| Formula | Space group | System | Method | Surface energy σ [J/m2] |
|---|---|---|---|---|
| K2LaCl5 | Pnma | (100) surface | ML-r2SCAN | 0.21 |